Surrogate-model predictions for possibly hypothetical materials (not calculations).

We ran ML-r2SCAN+rVV10 shifted to the HSE06 gap on orthorhombic NCl8B in No. 57 and found that its direct optical absorption coefficient α at λ = 589 nm is 0 per μm. We ran ML-DFT-r2SCAN on hexagonal Al3Ga2Sn3Sb2Pt5 in No. 174 and found that its longitudinal speed of sound is 4.1 km/s.